crystal, space group, method, transverse sound velocity [km s⁻¹]
cubic Pb₃Sc, "Pm3̄m, cubic", ML-r2SCAN meta-GGA, 0.989